Values estimated by a neural network for materials that may not exist (not calculations).

With ML-DFT (r2SCAN), we obtain for Y6AsP5 (C2/m) a bare plasma frequency ωpl of 1.69 eV.